Surrogate-model predictions

## rhombohedral Sb2Te2Se (0001) on a tetragonal GeO2 (100) substrate
surrogate r2SCAN+rVV10 results
work of separation: 0.2 J/m²

## Fe(110) on C(001) (diamond structure)
surrogate r2SCAN+rVV10 results
remark: this method failed its lab check
work of separation: 3.7 J/m²